TcNi4Mg14LiO20 [P-1] / ML-r²SCAN+U / shear modulus 116 GPa
La3Co7Bi6Pd5Rh3 [P4] / ML-r2SCAN / shear modulus 34 GPa